Approximate values from a learned model for materials that may not exist (not first-principles results).

When neutral V_Ca in calcium cyanamide (space group No. 166) (Ca-rich regime) is calculated with ML-r²SCAN, the formation enthalpy is 8.45 eV.
When a neutral Co vacancy in Sm2CoGa3 (space group Pmm2) (Co-rich) is calculated with ML-r²SCAN, the formation enthalpy is 0.54 eV.
When a neutral O vacancy in ZrMoO2 (space group P-6m2) (O-rich) is calculated with ML-r²SCAN, the formation enthalpy is 4.69 eV.
We ran ML-r²SCAN on neutral v_O in silver vanadium oxide AgV₄O₁₀ (space group No. 63) (O-rich regime) and found that its formation enthalpy is 2.35 eV.